Machine-learning estimates, not calculations

ML-estimated DFT-HSE06 gives a niobium–sodium defect pair (Nb_Si–Naᵢ) in N₂OSi₂ (Cmc2₁, orthorhombic) an Eb (Nb_Si (q = -1) + Naᵢ (q = -1) ⇌ (Nb_Si–Naᵢ) (q = -2), energy cost of separating the pair) of 0.2 eV.
ML-estimated DFT-HSE06 predicts that a beryllium–manganese defect pair (Be_C–Mnᵢ) in 4H-CSi (P6₃mc, hexagonal) (remark: shallow levels aren't counted) has a transition level ε(1+/2+) measured down from the CBM of 2.63 eV.
ML-DFT-HSE06 gives a strontium–carbon defect pair (Sr_Sc–Cᵢ) in cubic O₃Sc₂ (remark: shallow levels aren't counted) a transition level ε(1+/3+) measured from the VBM of 2.7 eV.
surrogate DFT-HSE06 predicts that W on Hf's site next to interstitial vanadium (V, which isn't a vacancy) in monoclinic HfO2 (P21/c) has an Eb (W_Hf (q = -1) + vanadiumᵢ (q = -2) ⇌ (W_Hf–vanadiumᵢ) (q = -3), energy cost of separating the pair) of 1.2 eV.
ML-DFT-HSE06 predicts that a sodium–nitrogen defect pair (Na_Ge–Nᵢ) in rutile GeO₂ (P4₂/mnm, tetragonal) (remark: shallow levels aren't counted) has a transition level ε(1-/0) measured down from the CBM of 2.31 eV.
surrogate DFT-HSE06 gives a bismuth–strontium defect pair (Bi_Si–Sr_Si) in Si (remark: shallow levels aren't counted) a transition level ε(0/1+) measured from the VBM of 0.61 eV.
ML-DFT-HSE06 predicts that a beryllium–indium defect pair (Be_B–In_B) in BN (F4̄3m, cubic) (remark: shallow levels aren't counted) has a transition level ε(1-/0) measured from the VBM of 1.25 eV.
estimated DFT-HSE06 predicts that Fe on Zn's site next to Sn on Zn's site in wurtzite ZnO (P63mc) has an Eb (Fe_Zn (q = 0) + Sn_Zn (q = +2) ⇌ (Fe_Zn–Sn_Zn) (q = +2), energy cost of separating the pair) of 0.16 eV.
ML-DFT-HSE06 predicts that a carbon–antimony defect pair (C_P–Sb_Ga) in GaP (remark: shallow levels aren't counted) has a transition level ε(1-/1+) measured from the VBM of 1.67 eV.
ML-predicted DFT-HSE06 gives Ba on Zr's site next to Hf on Zr's site in monoclinic ZrO2 (P21/c) (remark: shallow levels aren't counted) a transition level ε(0/1+) measured from the VBM of 0.66 eV.
ML-predicted DFT-HSE06 predicts that a sodium–niobium defect pair (Na_W–Nb_W) in tungstenite (S₂W) (P6₃/mmc, hexagonal) (remark: shallow levels aren't counted) has a transition level ε(1-/0) measured from the VBM of 0.06 eV.
estimated DFT-HSE06 gives an arsenic–nitrogen defect pair (As_Si–Nᵢ) in zinc-blende GeSi (modeled as an ordered alloy) an Eb (Fermi level at the valence band maximum, energy cost of separating the pair) of -0.04 eV.
ML-estimated DFT-HSE06 gives a molybdenum–yttrium defect pair (Mo_Cd–Y_Cd) in CdTe (remark: shallow levels aren't counted) a transition level ε(1+/2+) measured from the VBM of 0.48 eV.
ML-predicted DFT-HSE06 gives a tantalum–hydrogen defect pair (Ta_Ga–Hᵢ) in β-Ga₂O₃ an Eb (Ta_Ga (q = +2) + Hᵢ (q = +1) ⇌ (Ta_Ga–Hᵢ) (q = +3), energy cost of separating the pair) of -0.69 eV.
ML-estimated DFT-HSE06 predicts that Zn on La's site next to a vacancy of La in hexagonal La2O3 (P-3m1) has an Eb (Fermi level in the middle of the gap, energy cost of separating the pair) of -0.06 eV.
estimated DFT-r2SCAN gives interstitial copper diffusion in corundum Al₂O₃ (q=0) a migration barrier of 1.59 eV.
ML-estimated DFT-HSE06 predicts that a cadmium–lanthanum defect pair (Cd_In–La_In) in InP has an Eb (neutral pair from neutral constituents, energy cost of separating the pair) of 0.14 eV.
estimated DFT-HSE06 predicts that a silver–lanthanum defect pair (Ag_Al–La_Al) in AlAs (remark: shallow levels aren't counted) has a transition level ε(1-/0) measured from the VBM of 0.6 eV.
surrogate DFT-r2SCAN predicts that migration of the Br_N–V_N pair in AlN (q=-1) has a migration barrier of 4.9 eV.
estimated DFT-HSE06 predicts that a titanium–tungsten defect pair (Ti_Hf–W_Hf) in HfO₄Zr (Pc, monoclinic) (modeled as an ordered alloy) (remark: shallow levels aren't counted) has a transition level ε(1+/2+) measured down from the CBM of 2.4 eV.
ML-predicted DFT-HSE06 gives interstitial arsenic diffusion in rutile O₂Sn (q=-1) a migration barrier of 0.78 eV.
ML-estimated DFT-HSE06 predicts that a beryllium–fluorine defect pair (Be_Ga–F_O) in GaInO₄Zn (P2/m, monoclinic) (modeled as an ordered alloy) has an Eb (Be_Ga (q = -1) + F_O (q = +1) ⇌ (Be_Ga–F_O) (q = 0), energy cost of separating the pair) of 0.89 eV.
ML-DFT-r2SCAN predicts that migration of the Ag_Ir–V_Ir pair in Ir has a migration barrier of 2.48 eV.
surrogate DFT-r2SCAN predicts that interstitial iodine diffusion in bixbyite In₂O₃ (q=-1) has a migration barrier of 1.67 eV.
ML-estimated DFT-HSE06 predicts that a tin–chlorine defect pair (Sn_C–Clᵢ) in cubic diamond (C) (remark: shallow levels aren't counted) has a transition level ε(1-/0) measured down from the CBM of 1.19 eV.
ML-DFT-HSE06 predicts that a boron–phosphorus defect pair (B_Be–P_Be) in alpha-BeO has an Eb (neutral pair from neutral constituents, energy cost of separating the pair) of 3.5 eV.
ML-DFT-HSE06 predicts that Cr migration by the interstitial mechanism in InGaAs2 (P-4m2) (ordered zinc-blende, charge +2) has a migration barrier of 0.68 eV.
ML-DFT-HSE06 predicts that Zr on Mg's site next to interstitial Cu in MgO (Fm-3m) (remark: shallow levels aren't counted) has a transition level ε(2+/3+) measured from the VBM of 4.2 eV.
estimated DFT-HSE06 predicts that a tantalum–yttrium defect pair (Ta_Ga–Y_Ga) in AsGa has an Eb (Ta_Ga (q = +1) + Y_Ga (q = 0) ⇌ (Ta_Ga–Y_Ga) (q = +1), energy cost of separating the pair) of 0.09 eV.
ML-predicted DFT-HSE06 predicts that S on As's site next to interstitial vanadium (V, which isn't a vacancy) in cubic BAs (F-43m) (remark: shallow levels aren't counted) has a transition level ε(1-/0) measured from the VBM of 1.66 eV.
ML-DFT-HSE06 predicts that Ag on Zn's site next to Na on Zn's site in zinc-blende ZnS (F-43m) has an Eb (Fermi level at the valence band maximum, energy cost of separating the pair) of 0.52 eV.
estimated DFT-HSE06 gives a lithium–phosphorus defect pair (Li_Ca–P_F) in CaF₂ (Fm3̄m, cubic) (remark: shallow levels aren't counted) a transition level ε(1-/0) measured from the VBM of 4.62 eV.